Estimated by a model fitted to DFT

monoclinic hafnium dioxide, substitutional Te on the O site adjacent to interstitial H by ML-estimated DFT-HSE06 → binding energy of the complex for Te_O[6+] + H_i[1+] -> (Te_O–H_i)[7+] (positive if bound) -0.95 eV
beta-trisilicon tetranitride, substitutional P on the Si site adjacent to interstitial vanadium by estimated DFT-HSE06 → binding energy of the complex for E_F = E_v + E_g/2 (positive if bound) 0.5 eV
alpha-Al2O3 in R-3c, Fe on Al's site next to interstitial Na by surrogate DFT-HSE06 → binding energy of the complex for Fe_Al[0] + Na_i[1+] -> (Fe_Al–Na_i)[1+] (positive if bound) 0.15 eV
monoclinic zirconium oxide in #14, substitutional Si on the O site adjacent to interstitial Cl by ML-estimated DFT-HSE06 → binding energy of the complex for Fermi level at the host's own trapped hole's level (positive if bound) -0.57 eV
zincite (zinc monoxide), substitutional F on the O site adjacent to substitutional Zr on the Zn site by ML-DFT-HSE06 → binding energy of the complex for F_O[1+] + Zr_Zn[2+] -> (F_O–Zr_Zn)[3+] (positive if bound) -1.17 eV
wurtzite gallium mononitride in #186, substitutional Fe on the Ga site adjacent to substitutional Te on the N site by surrogate DFT-HSE06 → binding energy of the complex for neutral defects (positive if bound) 1.55 eV
tetragonal strontium titanium oxide, substitutional Ta on the Ti site adjacent to interstitial Co by ML-predicted DFT-HSE06 → binding energy of the complex for Ta_Ti[1+] + Co_i[0] -> (Ta_Ti–Co_i)[1+] (positive if bound) -0.05 eV
ZB gallium monoarsenide, substitutional Ge on the Ga site adjacent to substitutional Se on the As site by ML-DFT-HSE06 → binding energy of the complex for neutral defects (positive if bound) 0.07 eV
Cu2O in Pn-3m, F on O's site next to Sn on Cu's site by ML-estimated DFT-HSE06 → binding energy of the complex for p-type limit, E_F = E_v (positive if bound) -0.43 eV
anatase TiO2 in I41/amd, S on O's site next to interstitial Cu by ML-DFT-HSE06 → binding energy of the complex for neutral defects (positive if bound) 0.3 eV
diamond-cubic germanium, N on a lattice site adjacent to interstitial Mn by ML-predicted DFT-HSE06 → binding energy of the complex for N_Ge[0] + Mn_i[1+] -> (N_Ge–Mn_i)[1+] (positive if bound) 1.73 eV
HfZrO4 (hafnium zirconate) in #7, substitutional Mn on the Hf site adjacent to substitutional Na on the Zr site, ordered alloy structure by ML-predicted DFT-HSE06 → binding energy of the complex for Mn_Hf[1+] + Na_Zr[1−] -> (Mn_Hf–Na_Zr)[0] (positive if bound) 0.8 eV
alpha-quartz silicon(IV) oxide, interstitial Cu adjacent to interstitial N by ML-DFT-HSE06 → binding energy of the complex for Cu_i[1−] + N_i[1−] -> (Cu_i–N_i)[2−] (positive if bound) -0.1 eV
zinc-blende InP in F-43m, Se on P's site next to Y on In's site by surrogate DFT-HSE06 → binding energy of the complex for n-type limit, E_F = E_c (positive if bound) 0.08 eV
c-elemental silicon, Co on a lattice site adjacent to interstitial Si by surrogate DFT-HSE06 → binding energy of the complex for neutral defects (positive if bound) 2.07 eV
cubic indium sesquioxide, substitutional Hf on the In site adjacent to substitutional Li on the In site by ML-estimated DFT-HSE06 → binding energy of the complex for Hf_In[1+] + Li_In[1+] -> (Hf_In–Li_In)[2+] (positive if bound) -0.07 eV
β-gallia in #12, substitutional Ag on the Ga site adjacent to interstitial Ni by surrogate DFT-HSE06 → binding energy of the complex for neutral defects (positive if bound) 4.72 eV
CaF2 in Fm-3m, B on Ca's site next to Mg on Ca's site by ML-DFT-HSE06 → binding energy of the complex for B_Ca[2−] + Mg_Ca[1−] -> (B_Ca–Mg_Ca)[3−] (positive if bound) 0.51 eV
rutile SnO2 in P42/mnm, Se on O's site next to interstitial O by ML-predicted DFT-HSE06 → binding energy of the complex for Se_O[2+] + O_i[1+] -> (Se_O–O_i)[3+] (positive if bound) 1.42 eV
2H-tungsten(IV) sulfide in #194, substitutional Nb on the W site adjacent to substitutional P on the W site by surrogate DFT-HSE06 → binding energy of the complex for Nb_W[1−] + P_W[0] + h⁺ -> (Nb_W–P_W)[0] (positive if bound) 0.1 eV
4H-carborundum in #186, substitutional Bi on the C site adjacent to substitutional O on the Si site by surrogate DFT-HSE06 → binding energy of the complex for Bi_C[1−] + O_Si[0] -> (Bi_C–O_Si)[1−] (positive if bound) 3.4 eV
C in Fd-3m, Co on C's site next to O on C's site by ML-DFT-HSE06 → binding energy of the complex for neutral defects (positive if bound) 4.15 eV
wurtzite beryllium monoxide, substitutional Ga on the Be site adjacent to substitutional Mo on the Be site by surrogate DFT-HSE06 → binding energy of the complex for Ga_Be[3−] + Mo_Be[2−] -> (Ga_Be–Mo_Be)[5−] (positive if bound) -0.51 eV
2H-MoS2 in P63/mmc, Nb on Mo's site next to Nb on Mo's site by ML-predicted DFT-HSE06 → binding energy of the complex for neutral defects (positive if bound) -0.53 eV